Estimates for ideal, clean interfaces

film of La$_{2}$SiO$_{5}$(010) (P2$_{1}$/c) on Ca$_{3}$PN(110) (Pm$\bar{3}$m) by ML-estimated r²SCAN+rVV10 -> ideal work of separation 1.3 J m⁻²
film of Fe$_{3}$Al$_{2}$Si$_{4}$(021) (Cmcm) on WSi$_{2}$(001) (I4/mmm) by ML-estimated r²SCAN+rVV10 -> ideal work of separation 3.2 J m⁻²
Pt(111) on NaF(110) (rock salt structure) by ML-estimated r²SCAN+rVV10 (remark: this method failed a lab check: a work of adhesion's change between two substrates) -> ideal work of separation 0.6 J m⁻²
film of Ir(111) (Fm$\bar{3}$m) on NbC(100) (Fm$\bar{3}$m) by ML-estimated r²SCAN+rVV10 -> ideal work of separation 3.5 J m⁻²
film of RuGe(110) (P2$_{1}$3) on InGaAs$_{2}$(112) (P$\bar{4}$m2) [zincblende (110)] by ML-estimated r²SCAN+rVV10 -> ideal work of separation 1.3 J m⁻²
film of AlF$_{3}$(01$\bar{1}$2) (R$\bar{3}$c) on HfO$_{2}$(110) (Pca2$_{1}$) by ML-estimated r²SCAN+rVV10 -> ideal work of separation 1.1 J m⁻²
Fd-3m LuIr2(100) on Fd-3m Bi2Ru2O7(100) by ML-estimated r²SCAN+rVV10 -> ideal work of separation 4.5 J m⁻²
Im-3m Ta(110) on F-43m GaAs(110) by ML-estimated r²SCAN+rVV10 (remark: this method failed a lab check: work of separation) -> ideal work of separation 2.6 J m⁻²
film of SrS(100) (Fm$\bar{3}$m) on YPO$_{4}$(110) (I4$_{1}$/amd) by ML-estimated r²SCAN+rVV10 -> ideal work of separation 0.5 J m⁻²
film of Sc$_{5}$Ge$_{3}$(10$\bar{1}$0) (P6$_{3}$/mcm) on Gd$_{2}$BiO$_{2}$(103) (I4/mmm) by ML-estimated r²SCAN+rVV10 -> ideal work of separation 2.4 J m⁻²
film of RbSmSe$_{2}$(0001) (R$\bar{3}$m) on BaSe$_{3}$(100) (P$\bar{4}$2$_{1}$m) by ML-estimated r²SCAN+rVV10 -> ideal work of separation 0.5 J m⁻²
film of TaO$_{2}$(110) (P4$_{2}$/mnm) on Ti$_{2}$AlN(10$\bar{1}$0) (P6$_{3}$/mmc) by ML-estimated r²SCAN+rVV10 -> ideal work of separation 1.6 J m⁻²